Crystal  Symmetry  System  Theory  Remark  Result
a-HfSiO<sub>4</sub>–crystalline TiN interface  -  -  ML-r²SCAN  a learned potential made the glass  unrelaxed work of separation 1.07 J/m²
La<sub>3</sub>AcTi<sub>4</sub>O<sub>14</sub>  R-3m  -  ML-HSE06  -  estimated band gap 4.44 eV
In<sub>3</sub>RuO<sub>6</sub>(110) surface  Ibca  -  ML-r²SCAN  -  surface energy 1.10 J/m2
ScNb<sub>5</sub>Mo<sub>6</sub>  Immm  -  ML-r²SCAN  -  estimated band gap 0.00 eV
GaN(0001)/Ti<sub>3</sub>Pd<sub>5</sub> interface  -  -  ML-r2SCAN with HSE06 band edges  this method failed a lab check  electron barrier 0.56 eV
Mn<sub>5</sub>Zn<sub>5</sub>Sn<sub>2</sub>Pd<sub>3</sub>Rh<sub>5</sub>  P1  -  ML-r²SCAN  -  plasma frequency 3.12 eV
Na<sub>3</sub>MnPtAu<sub>3</sub>  Pnma  -  ML-r²SCAN  -  energy of formation -0.33 eV/atom
Ce<sub>3</sub>Ag<sub>4</sub>Sn<sub>4</sub>(121) surface  Immm  -  ML-RPBE  -  adsorption energy of OH by RPBE -1.34 eV
Cr<sub>3</sub>O<sub>4</sub>F  P2/c  -  ML-r2SCAN+rVV10  -  energy of formation -2.52 eV/atom
CoAl(110) (Pm-3m) contact on SiO<sub>2</sub>(001) (I-42d)  -  -  ML-r2SCAN+rVV10 with HSE06 band edges  this method failed a lab check  electron barrier 3.36 eV
Ge<sub>2</sub>Sb<sub>2</sub>Te<sub>5</sub>(0001) (P-3m1) on La<sub>2</sub>O<sub>3</sub>(0001) (P-3m1)  -  -  ML-r2SCAN+rVV10  this method failed a lab check  work of separation 0.34 J/m²
Ta(110) (Im-3m) on WC(10-10) (P-6m2)  -  -  ML-r2SCAN+rVV10  this method failed a lab check  work of separation 6.24 J/m²
Y<sub>6</sub>GaTe<sub>5</sub>(112) surface  C2/m  -  ML-r2SCAN+rVV10  -  work function 3.13 eV
Sr<sub>2</sub>MnCeSe<sub>5</sub>  Cmc2<sub>1</sub>  -  ML-r2SCAN+rVV10  -  hole mass 3.4 m_e
Mg<sub>5</sub>Te<sub>4</sub>S  P3m1  -  ML-r²SCAN  -  electronic permittivity by r2SCAN 4.75
Ca4PtGa  P2/m  -  ML-r²SCAN  -  plasma frequency 2.74 eV
InAs<sub>1−x</sub>Sb<sub>x</sub> (x = 0.875)/Al<sub>x</sub>Ga<sub>1−x</sub>Sb (x = 0.5625) heterojunction, coherently strained to (110)-oriented GaSb  -  -  ML-HSE06+SOC  this method failed a lab check  electron barrier from the first layer into the second 0.67 eV
HfW2 on SiGe(110)  -  -  ML-r²SCAN  -  interface energy 0.39 J/m²
YScTiO<sub>5</sub>  Pbam  -  ML-HSE06  -  estimated band gap 4.82 eV
Ac<sub>3</sub>LuTiTe<sub>7</sub>  P6<sub>3</sub>  neutral Te-site vacancy, tellurium chemical potential at its upper limit  ML-r²SCAN  -  defect formation energy 3.65 eV
amorphous B-Al-Si (16 at.% Al and 11 at.% Si, balance B, density 2.611 g/cm³)  -  -  ML-r2SCAN+rVV10  a learned potential made the glass  formation energy 0.20 eV/atom
La<sub>3</sub>GaO<sub>6</sub>(10-14) surface  R-3  -  ML-r²SCAN  -  ionization energy 4.49 eV
Mn2SiC  R-3m  (01-18) surface, from the bulk band edges  ML-HSE06  -  ionization energy 4.99 eV
CsNiO2F  Ama2  -  ML-r2SCAN+U and HSE06  -  electronic permittivity 3.26
KAuBr2Cl2  C2/c  -  ML-r2SCAN+rVV10  without LO-TO splitting  top optical phonon 318 cm-1
ScAlFe<sub>2</sub>N<sub>4</sub>(10-13) surface  P6<sub>3</sub>/mmc  -  ML-r²SCAN  -  work function 4.23 eV
B2TeO6  Pca21  neutral B vacancy, B-rich  ML-r²SCAN  -  defect formation energy 9.53 eV
Cr<sub>4</sub>RhIr<sub>7</sub>  P-1  -  ML-r²SCAN  -  shear modulus 165 GPa
Fe4SbRuO11  P4mm, tetragonal  -  ML-r2SCAN+U+rVV10  without LO-TO splitting  top optical phonon 770 cm-1
ScGe(010) (Cmcm) on Na<sub>2</sub>Te(111) (Fm-3m)  -  -  ML-r2SCAN+rVV10  this method failed a lab check  work of separation 0.50 J/m²
BaGeO<sub>3</sub>  Pnma  Ge and Ba on each other's sites, charge: 0  ML-r²SCAN  -  energy to exchange two nearby atoms 5.60 eV
amorphous HfAlON (34.1 at.% Hf, 5.1 at.% Al, 30.4 at.% O and 30.4 at.% N)  -  -  ML-r2SCAN+rVV10  a learned potential made the glass  Young's modulus 168 GPa